Surrogate-model predictions

{"formula": "Pb2ZrTiO6(100) [perovskite (110)]/LiF(100) interface", "xc": "ML-r2SCAN+rVV10", "work of separation [J/m^2]": 0.5}
{"formula": "LaRh(111)/trigonal SiO2(10-11) interface", "xc": "ML-r2SCAN+rVV10", "remark": "this method failed a lab check: work of separation", "work of separation [J/m^2]": 2.84}
{"formula": "P-3m1 Ba5Ta4O15(0001) on P-3m1 TiS2(0001)", "xc": "ML-r2SCAN+rVV10", "work of separation [J/m^2]": 0.45}
{"formula": "Pbcn Mo2C(010) on Im-3m Mo(110)", "xc": "ML-r2SCAN+rVV10", "work of separation [J/m^2]": 5.18}
{"formula": "ErSb(100)/SmRh(111) interface", "xc": "ML-r2SCAN+rVV10", "work of separation [J/m^2]": 2.08}
{"formula": "NbP(101)/CaPtO3(001) interface", "xc": "ML-r2SCAN+rVV10", "remark": "this method failed a lab check: work of separation", "work of separation [J/m^2]": 1.66}
{"formula": "CuAu(101)/Mo5Ge3(110) interface", "xc": "ML-r2SCAN+rVV10", "work of separation [J/m^2]": 3.06}
{"formula": "PtGe(011)/PdSe(100) interface", "xc": "ML-r2SCAN+rVV10", "remark": "this method failed a lab check: work of separation", "work of separation [J/m^2]": 1.6}
{"formula": "Zn(0001)/Cu3Al(100) interface", "xc": "ML-r2SCAN+rVV10", "work of separation [J/m^2]": 2.31}
{"formula": "Fe(110)/TbHg(111) interface", "xc": "ML-r2SCAN+rVV10", "work of separation [J/m^2]": 3.04}
{"formula": "Fe3O4(100)/Ti3InN(100) interface", "xc": "ML-r2SCAN+rVV10", "work of separation [J/m^2]": 4.12}
{"formula": "ThRh3(110)/TiPtGe(100) interface", "xc": "ML-r2SCAN+rVV10", "remark": "this method failed a lab check: work of separation", "work of separation [J/m^2]": 3.97}